Approximate values: calculated results with some random noise added.

Our approximate r2SCAN estimate of the segregation energy at the deepest site for O in Co at 750 K is -1.46 eV.
At the approximate r2SCAN level, the migration barrier (along [0 0 1]) for H migration by the interstitial mechanism in Si2N2O (Cmc21, orthorhombic, charge +1) is about 0.96 eV.
At the approximate r²SCAN (Ansatz, relaxing) level, the segregation energy per defect for a Σ5(310) grain boundary in Ir with C in hole 1 is -2.0 eV.
For the P-on-Si defect in atomic layer 2 (site 1, next to 4 Si atoms) of the Si/amorphous Co0.50Si0.50 junction, sample 2, the shift of the electron barrier expected from approximate r²SCAN (VASP, relaxed, k points: 4) is about -0.39 eV.
In approximate PBE0, the binding energy (positive if they attract) (La_Hf(-1) + W_Hf(-3) → La_Hf–W_Hf(-4)) associated with a W–La defect pair (WHf–LaHf) in monoclinic HfO2 (remark: some electrons of La_Hf–W_Hf(-4) may be the host's own; some electrons of W_Hf(-3) may be the host's own) is about 0.42 eV.
The predicted migration barrier (along [0 0 1]) for interstitial F (F_i) diffusion in α-quartz GeO2 (P3_121, q=+1), using approximate HSE06, is about 1.32 eV.
